- WSeS (P63mc): ML-G0W0 with spin-orbit coupling estimated band gap 1.39 eV
- triclinic PbAs$_{16}$O$_{19}$(SO$_{3}$)$_{7}$ (P1): ML-hybrid DFT (HSE06) estimated band gap 3.78 eV
- tuite (Ca$_{3}$(PO$_{4}$)$_{2}$): ML-evGW0 estimated band gap 9.32 eV
- cubic Rb$_{8}$PdS$_{3}$ (Pm$\bar{3}$m): ML-HSE06+D3 estimated band gap 1.62 eV
- ScGeTe4 (P-1): ML-hybrid DFT (HSE06) estimated band gap 0.49 eV
- Y2O2Se (C2/c): ML-hybrid DFT (HSE06) estimated band gap 3.54 eV
- orthorhombic TiCoZnSb$_{2}$ (Aem2): ML-hybrid DFT (HSE06) estimated band gap 0.00 eV
- rhombohedral W$_{4}$B$_{6}$O$_{15}$ (R3): ML-hybrid DFT (HSE06) estimated band gap 3.12 eV
- orthorhombic BaGdAgS$_{3}$ (Cmcm): ML-hybrid DFT (HSE06) estimated band gap 2.59 eV
- LuSc7In24S48 (R3): ML-hybrid DFT (HSE06) estimated band gap 2.30 eV
- monoclinic Pd$_{3}$In$_{2}$O$_{9}$ (C2/m): ML-hybrid DFT (HSE06) estimated band gap 2.63 eV
- triclinic SrV(PO$_{4}$)$_{2}$ (P$\bar{1}$): ML-hybrid DFT (HSE06) estimated band gap 2.88 eV
- tetragonal Cs$_{2}$PbCl$_{4}$ (I4/mmm): ML-hybrid DFT (HSE06) estimated band gap 3.25 eV
- monoclinic KLaSiS$_{4}$ (P2$_{1}$): ML-DD-r2SCANH with spin-orbit coupling estimated band gap 4.66 eV
- triclinic Cu$_{7}$HfCr$_{3}$O$_{16}$(CO$_{4}$) (P1): ML-hybrid DFT (HSE06) estimated band gap 2.52 eV
- C5H9O2N (P21/c): ML-hybrid DFT (HSE06) estimated band gap 6.42 eV
- tetragonal Co$_{2}$CdSi$_{2}$O$_{7}$ (P$\bar{4}$2$_{1}$m): ML-hybrid DFT (HSE06) estimated band gap 3.42 eV
- monoclinic K$_{5}$PuS$_{6}$ (C2/m): ML-hybrid DFT (HSE06) estimated band gap 1.80 eV
- Ba3Ra3As2PN (Pbca): ML-hybrid DFT (HSE06) estimated band gap 1.18 eV
- orthorhombic Er$_{2}$TeS$_{2}$ (Immm): ML-hybrid DFT (HSE06) (remark: 4f levels left out) estimated band gap 2.49 eV
- monoclinic Na$_{2}$CaMgF$_{6}$ (P2$_{1}$/c): ML-hybrid DFT (HSE06) estimated band gap 9.32 eV
- monoclinic NiAu$_{2}$ZrO$_{4}$ (C2/c): ML-hybrid DFT (HSE06) estimated band gap 2.29 eV
- tetragonal NaLi$_{4}$Zn$_{7}$In$_{4}$Te$_{16}$ (I$\bar{4}$): ML-HSEsol estimated band gap 0.00 eV
- rhombohedral Ba$_{5}$Ta$_{4}$O$_{15}$ (R3): ML-hybrid DFT (HSE06) estimated band gap 4.82 eV
- trigonal Ge$_{3}$Ti$_{7}$As$_{3}$C$_{7}$ (P3): ML-hybrid DFT (HSE06) estimated band gap 0.00 eV
- ZnIn5Te8 (P-42m): ML-hybrid DFT (HSE06) estimated band gap 0.00 eV
- orthorhombic Na$_{2}$FeHfO$_{4}$ (Pmn2$_{1}$): ML-hybrid DFT (HSE06) estimated band gap 2.54 eV
- rhombohedral NiCoVS$_{4}$ (R$\bar{3}$m): ML-hybrid DFT (HSE06) estimated band gap 0.00 eV
- Mg2ZrCd2O7 (P21/c): ML-G0W0 with spin-orbit coupling estimated band gap 3.85 eV
- monoclinic Pu$_{6}$BeTe$_{3}$Ga$_{2}$ (C2/m): ML-hybrid DFT (HSE06) estimated band gap 0.00 eV
- triclinic C$_{15}$H$_{13}$MnNO$_{5}$ (P$\bar{1}$): ML-hybrid DFT (HSE06) estimated band gap 2.84 eV
- tetragonal Ba$_{2}$YO$_{4}$ (I4/mmm): ML-hybrid DFT (HSE06) estimated band gap 0.00 eV